A fitted model's guesses for known or invented materials (not simulated directly):

| crystal | space group | system | functional | surface energy [J/m^2] |
|---|---|---|---|---|
| Al1 Be1 Ga1 Te4 | I-4, tetragonal | (110)-oriented surface | ML-DFT (r2SCAN) | 0.45 |